# Learned estimates of DFT results for known or invented materials

Calculations on Ta₃InTe₈Mo₃ (#2) with ML-DFT (r2SCAN) yield a permittivity at 633 nm (ε1) of 14.9.

With ML-r2SCAN+rVV10, we obtain for MnNb₂Te₄ (#156) a permittivity at 633 nm (ε1) of 12.1.

With ML-DFT (r2SCAN), we obtain for YZn₃Ga₂ (#12) a permittivity at 633 nm (ε1) of 1.5.

With ML-DFT (r2SCAN), we obtain for Sr₂ScCu₂ (#216) a permittivity at 633 nm (ε1) of -6.8.

With ML-DFT (r2SCAN), we obtain for Rh₈Pt₅B₄ (#69) a permittivity at 633 nm (ε1) of -13.2.

Calculations on Sr₅Sn₂ (#72) with ML-DFT (r2SCAN) yield a permittivity at 633 nm (ε1) of 7.0.

Calculations on NiCu₅P₂ (#2) with ML-DFT (r2SCAN) yield a permittivity at 633 nm (ε1) of 1.7.

Calculations on MnAlGa2Au8 (P-1) with ML-DFT (r2SCAN) yield a permittivity at 633 nm (ε1) of -14.7.

With ML-DFT (r2SCAN), we obtain for La6CoTi2 (P-62m) a permittivity at 633 nm (ε1) of -12.5.

With ML-DFT (r2SCAN), we obtain for Fe2Ni5 (C2/m) a permittivity at 633 nm (ε1) of -9.1.

Calculations on PdNi2Ge8 (C2/m) with ML-DFT (r2SCAN) yield a permittivity at 633 nm (ε1) of -5.4.

Calculations on TaNbN (#129) with ML-DFT (r2SCAN) yield a permittivity at 633 nm (ε1) of -3.6.

Calculations on YScRu₈ (#129) with ML-DFT (r2SCAN) yield a permittivity at 633 nm (ε1) of -12.0.

Calculations on Ca6RuCo5 (P4mm) with ML-DFT (r2SCAN) yield a permittivity at 633 nm (ε1) of -2.4.

With ML-DFT (r2SCAN), we obtain for Mg₃Dy (#221) a permittivity at 633 nm (ε1) of -6.2.

With ML-DFT (r2SCAN), we obtain for Cr3Pt12In (P4/mmm) a permittivity at 633 nm (ε1) of -4.2.

Calculations on Ag8Al (I-43m) with ML-DFT (r2SCAN) yield a permittivity at 633 nm (ε1) of -19.0.

Calculations on HgCu2Zn2As3 (Cmcm) with ML-DFT (r2SCAN) yield a permittivity at 633 nm (ε1) of 9.0.

With ML-DFT (r2SCAN), we obtain for Sr2MgPd3 (Imm2) a permittivity at 633 nm (ε1) of -3.2.

With ML-DFT (r2SCAN), we obtain for Sc₂HfRh₅B₂ (#127) a permittivity at 633 nm (ε1) of 3.6.

With ML-DFT (r2SCAN), we obtain for Ca5Ga (P4/mmm) a permittivity at 633 nm (ε1) of -8.8.

With ML-DFT (r2SCAN), we obtain for TiZnGa₆ (#65) a permittivity at 633 nm (ε1) of -8.9.

With ML-DFT (r2SCAN), we obtain for Al₁₂Zn₁₂In₄Ir₃Pt (#25) a permittivity at 633 nm (ε1) of -6.0.

Calculations on Y2PdZn3Ga4 (P-4m2) with ML-DFT (r2SCAN) yield a permittivity at 633 nm (ε1) of -4.5.